## CuGa3MnSc4Mg3 (#69)
ML-GGA-PBEsol results
compression modulus: 74 GPa

## SrSHHg(001) surface (#62)
ML-r²SCAN+rVV10 results
VBM depth below vacuum: 5.20 eV

## ScRh/H-terminated diamond (001) interface
ML-r²SCAN with HSE06 band edges results
remark: this method failed a lab check
Schottky barrier Φn: 4.28 eV

## Sn3Na3SbSi2F14(10-12) surface (#150)
ML-r²SCAN results
VBM depth below vacuum: 5.64 eV

## Ti3Pd5/N-terminated diamond (110) interface
ML-r²SCAN results
interface energy per unit area: 4.50 J/m^2

## Co2CdMgSb12 (#6)
ML-r²SCAN+rVV10 results
predicted band gap: 0.00 eV

## Sb2Te2S (#166), F_S
ML-r²SCAN+rVV10 with HSE06 band edges results
remark: further charges may be stable
donor level (+1/0) above Ev: 0.43 eV

## bilayer LaCl3 (space group 12)
ML-r²SCAN+rVV10 results
remark: this method failed a lab check
interlayer separation energy: 0.312 J/m^2